{"formula": "Ba4InNbO8", "sg": "Cmmm", "xc": "ML-DFT-HSE06", "high-frequency dielectric constant ε_∞": 4.0}
{"formula": "cubic Ga₂RuO₇", "sg": "Pa3̄, no. 205", "xc": "ML-DFT-r2SCAN", "clamped-ion permittivity ε_∞ computed with the r2SCAN functional": 7.1}